| Crystal | Space group | Case | Theory | Remark | Result |
|---|---|---|---|---|---|
| I-43d Y2C3(100)/Fm-3m MgO(100) interface | - | - | ML-r2SCAN+rVV10 with HSE06 band edges | this method failed a lab check | n-type Schottky barrier height 2.60 eV |
| Mg2Ti2GaB5 | P-3m1, #164 | - | ML-r2SCAN | - | G-modulus 93 GPa |
| AlSb(110)/PtIn2 interface | - | - | ML-r2SCAN | - | γ_int 0.56 J m-2 |
| AlSb(001)/WGe2 interface | - | - | ML-r2SCAN | - | γ_int 1.27 J m-2 |
| glassy Sb19Si17Te64 | - | - | ML-r2SCAN+rVV10 | a learned potential made the glass | formation energy per atom (E_form) 0.02 eV per atom |
| (10-110)-oriented Nd5Te4 surface | R-3m, #166 | - | ML-RPBE | - | DFT-RPBE adsorption energy E_ads of H -0.67 eV |
| InGaMnF6 | P3m1, #156 | - | ML-r2SCAN | - | ε_inf 2.65 |
| Na6Pd3TeS5 | Cm, #8 | - | ML-r2SCAN | - | electron band mass 0.61 mₑ |
| (100)-oriented Sr3HfO5 surface | P-1, #2 | - | ML-r2SCAN+rVV10 | - | ionisation energy 3.89 eV |
| In(101) bonded to Ca-terminated orthorhombic perovskite-type CaSnO3(010) | - | - | ML-r2SCAN+rVV10 | this method failed a lab check | work of separation (WoS) 0.71 J m-2 |
| Ca4As3Se | I4/mmm | - | ML-r2SCAN+rVV10 | - | plasma energy 3.74 eV |
| glassy Al35Se7Te58 | - | - | ML-r2SCAN | a learned potential made the glass | static relative permittivity ε_r 12.6 |
| (0001)-oriented Nb5Mn3 surface | P63/mcm, #193 | - | ML-PBEsol | - | E_surf 2.77 J m-2 |
| MgH13C7Br3N2 | P63, #173 | - | ML-r2SCAN+rVV10 | - | heat of formation -0.33 eV per atom |
| Zn3SiAs2Se2 | I-42d | - | ML-r2SCAN+rVV10 | - | κ_L (avg., isotopically pure, 300 K, r2SCAN-BTE) 12.1 W/mK |
| CdTe | F-43m, #216 | germanium at the tellurium position, at the chemical potential limit most favorable to the defect | ML-r2SCAN+rVV10 with HSE06 band edges | further charges may be stable | defect formation enthalpy with the Fermi energy at midgap 1.89 eV |
| ZnSe(001)/RhSn2 interface | - | - | ML-r2SCAN | - | γ_int 0.89 J m-2 |
| Lu8Hf6O23 | P1, #1 | - | ML-r2SCAN | without LO-TO splitting | ω_max(Γ) 728 cm⁻¹ |
| Mn7NiPd2Rh23 | P4mm, #99 | - | ML-r2SCAN | - | mean linear CTE at room temperature 10.0 ppm/K |
| (120)-oriented ordered ZnTe0.25S0.75 surface | Pmn21, #31 | from the bulk band edges | ML-HSE06 | - | ionisation energy 6.25 eV |
| amorphous Si36Y36Al28 oxynitride with 20% N | - | - | ML-r2SCAN | a learned potential made the glass | static relative permittivity ε_r 11.4 |
| (30-1)-oriented Hg2Zn2NaS3 surface | C2, #5 | - | ML-r2SCAN+rVV10 | - | ionisation energy 5.17 eV |
| glassy Si0.49Y0.43Ti0.08O1.785 | - | - | ML-r2SCAN | a learned potential made the glass | estimated bandgap with tail states 3.50 eV |
| Pt(001) on Y2Si2O7(111) (thortveitite structure) | - | - | ML-r2SCAN+rVV10 | this method failed a lab check | work of separation (WoS) 1.09 J m-2 |